Approximate values from a learned model for known or invented materials (not first-principles results):

crystal  symmetry  theory  interband imaginary permittivity ε″ at 1.25 eV
Bi2La3TiN2  P3m1  ML-r2SCAN  16.5
ZrTiSiPd  P4mm  ML-r2SCAN  32.1
Mo3Al2Sr  P4/mmm  ML-r2SCAN  25.5
ZrHfCa2P4  P2/m  ML-r2SCAN  15.5